Values estimated by a neural network (not calculations).

BaSrLa8Pd4 (Pbcn, orthorhombic); ML-DFT (r2SCAN); estimated bandgap: 0.00 eV
Hf3Fe2Ir6Ru10 (P-3), (01-11) surface; ML-DFT-PBEsol; electron work function: 4.64 eV